Surrogate-model predictions

When a pair made of vanadium at an interstitial site and a germanium substitutional in silicon-I is calculated with ML-predicted HSE06 hybrid DFT (remark: shallow levels aren't counted), the transition level above valence band (+2/+1) is 0.38 eV. We ran ML-HSE06 hybrid DFT on a pair made of a tin dopant on a hafnium site and a selenium dopant on an oxygen site (SnHf–SeO) in hafnium oxide (HfO2) [Pca2_1] (remark: shallow levels aren't counted) and found that its transition level above valence band (+8/+6) is 0.3 eV. We ran ML-estimated HSE06 hybrid DFT on a pair made of a scandium dopant on a hafnium site and a cadmium dopant on a zirconium site (ScHf–CdZr) in HZO (HfZrO4) [Pc] (ordered alloy) (remark: shallow levels aren't counted) and found that its transition level above valence band (+1/0) is 0.55 eV. When a pair made of chlorine at an interstitial site and a titanium dopant on an aluminum site (Cl(i)–Ti(Al)) in w-aluminum nitride is calculated with ML-predicted HSE06 hybrid DFT (remark: shallow levels aren't counted), the transition level above valence band (+2/+1) is 2.27 eV. When a pair made of a zirconium dopant on an aluminum site and a scandium dopant on an aluminum site (ZrAl–ScAl) in α-alumina is calculated with surrogate HSE06 hybrid DFT (remark: shallow levels aren't counted), the transition level above valence band (0/-1) is 6.78 eV. We ran estimated HSE06 hybrid DFT on a pair made of oxygen at an interstitial site and cobalt at an interstitial site (O(i)–Co(i)) in 4H-silicon carbide (remark: shallow levels aren't counted) and found that its transition level above valence band (+2/+1) is 0.64 eV. We ran ML-estimated HSE06 hybrid DFT on a pair made of a zinc-site vacancy and a niobium dopant on a zinc site (VZn–NbZn) in zincite (zinc oxide) (remark: shallow levels aren't counted) and found that its transition level above valence band (+1/0) is 2.44 eV.